ML estimates for possibly hypothetical materials (not first-principles results).

[ML-r2SCAN with HSE06's shift] InZnBON glass (43.2 at.% In, 1.9 at.% Zn, 2.4 at.% B, 16.8 at.% O and 35.7 at.% N) (remark: a learned potential made the glass; this method failed a lab check): estimated Tauc optical gap = 1.44 eV